Rb₃AsSe₃ [P2₁3, No. 198], substitutional O on the Se site (OSe), optimal growth conditions for forming the defect | ML-r2SCAN+rVV10 with HSE06 band edges (remark: further charges may be stable) | defect formation energy at mid-gap: 0.67 eV
ZnB₂O₄ [I4̄2d, No. 122], substitutional Be on the B site (BeB), optimal growth conditions for forming the defect | ML-r2SCAN with HSE06 band edges (remark: further charges may be stable) | defect formation energy at mid-gap: 0.07 eV
MgS₃O₁₀ [P31m, No. 157], vacant Mg site (VMg), optimal growth conditions for forming the defect | ML-r2SCAN with HSE06 band edges (remark: further charges may be stable) | defect formation energy at mid-gap: -0.27 eV
Sr₃Ga₂P₄ [C2/c, No. 15], substitutional Gd on the Sr site (GdSr), optimal growth conditions for forming the defect | ML-r2SCAN with HSE06 band edges (remark: further charges may be stable) | defect formation energy at mid-gap: 0.68 eV
ordered CdSiAs₀.₅P₁.₅ [C2, No. 5], substitutional Al on the Si site (AlSi), optimal growth conditions for forming the defect | ML-r2SCAN with HSE06 band edges (remark: further charges may be stable) | defect formation energy at mid-gap: 0.22 eV
Sr₃Li₂As₃HO₁₂ [P3m1, No. 156], Cu at an interstitial site (Cuᵢ) | an ML model of the study of a defect (r2SCAN, against HSE06's band edges) (remark: further charges may be stable) | ΔH_f of the defect at E_F = E_VBM + E_g/2 in its most favorable growth limit: 1.76 eV
BaLaAuTeSe₂ [Cmcm, No. 63], substitutional Mg on the La site (MgLa), optimal growth conditions for forming the defect | ML-r2SCAN+rVV10 with HSE06 band edges (remark: further charges may be stable) | defect formation energy at mid-gap: 0.51 eV
La₂Zr₂O₇ [C2/m, No. 12], substitutional F on the O site (FO), optimal growth conditions for forming the defect | ML-r2SCAN with HSE06 band edges (remark: further charges may be stable) | defect formation energy at mid-gap: -0.97 eV
HfS2 [P63/mmc], Nb on Hf's site, in the growth that favours it most | ML-r2SCAN+rVV10 with HSE06 band edges (remark: further charges may be stable) | defect formation energy at mid-gap: 0.72 eV
IrP₂ [P2₁/c, No. 14], substitutional N on the P site (NP), optimal growth conditions for forming the defect | ML-r2SCAN with HSE06 band edges (remark: further charges may be stable) | defect formation energy at mid-gap: 2.41 eV
Pb4TiO6 [Cc], Co on Pb's site | an ML model of the study of a defect (r2SCAN, against HSE06's band edges, with one trapped carrier's self-interaction removed) (remark: further charges may be stable) | ΔH_f of the defect at E_F = E_VBM + E_g/2 in its most favorable growth limit: 1.00 eV
LiCd2InS4 [I-42m], Cd on In's site, in the growth that favours it most | ML-r2SCAN+rVV10 with HSE06 band edges (remark: further charges may be stable) | defect formation energy at mid-gap: 0.55 eV
SbI₃ [R3̄, No. 148], Y at an interstitial site (Yᵢ), optimal growth conditions for forming the defect | ML-r2SCAN+rVV10 with HSE06 band edges (remark: further charges may be stable) | defect formation energy at mid-gap: 1.89 eV
Rb₂HgSiTe₃S [Cm, No. 8], vacant Hg site (VHg), optimal growth conditions for forming the defect | ML-r2SCAN+rVV10 with HSE06 band edges (remark: further charges may be stable) | defect formation energy at mid-gap: 0.78 eV
Gd₄Si₃S₁₂ [P2₁/c, No. 14], Gd antisite on the Si site (GdSi), optimal growth conditions for forming the defect | ML-r2SCAN+rVV10 with HSE06 band edges (remark: further charges may be stable) | defect formation energy at mid-gap: 1.70 eV
CaAl₂GeO₆ [R3̄, No. 148], substitutional La on the Ca site (LaCa), optimal growth conditions for forming the defect | ML-r2SCAN with HSE06 band edges (remark: further charges may be stable) | defect formation energy at mid-gap: 0.20 eV
Hf₂ON₂ [I4/mmm, No. 139], Ag at an interstitial site (Agᵢ), optimal growth conditions for forming the defect | ML-r2SCAN with HSE06 band edges (remark: further charges may be stable) | defect formation energy at mid-gap: 2.42 eV
K₃P₆N₁₁ [Pmm2, No. 25], native P interstitial (Pᵢ), optimal growth conditions for forming the defect | ML-r2SCAN with HSE06 band edges (remark: further charges may be stable) | defect formation energy at mid-gap: 5.31 eV
Hf₃GeO₈ [I4̄2m, No. 121], substitutional Ta on the Hf site (TaHf), optimal growth conditions for forming the defect | ML-r2SCAN with HSE06 band edges (remark: further charges may be stable) | defect formation energy at mid-gap: 0.48 eV
ZnIn₂O₄ [Fd3̄m, No. 227], substitutional Cl on the O site (ClO), optimal growth conditions for forming the defect | ML-r2SCAN with HSE06 band edges (remark: further charges may be stable) | defect formation energy at mid-gap: -0.45 eV
Ba₂ThMgCd₂Se₇ [P1̄, No. 2], native Cd interstitial (Cdᵢ), optimal growth conditions for forming the defect | ML-r2SCAN+rVV10 with HSE06 band edges (remark: further charges may be stable) | defect formation energy at mid-gap: 0.95 eV
YScTe₂Se₂ [P1̄, No. 2], vacant Te site (VTe), optimal growth conditions for forming the defect | ML-r2SCAN+rVV10 with HSE06 band edges (remark: further charges may be stable) | defect formation energy at mid-gap: 0.64 eV
CaZrO₃ [Pnma, No. 62], Fe at an interstitial site (Feᵢ) | an ML model of the study of a defect (r2SCAN, against HSE06's band edges, with one trapped carrier's self-interaction removed) (remark: further charges may be stable) | ΔH_f of the defect at E_F = E_VBM + E_g/2 in its most favorable growth limit: 2.01 eV
HgBeSe₂ [I4̄2d, No. 122], substitutional Zn on the Be site (ZnBe), optimal growth conditions for forming the defect | ML-r2SCAN with HSE06 band edges (remark: further charges may be stable) | defect formation energy at mid-gap: 0.06 eV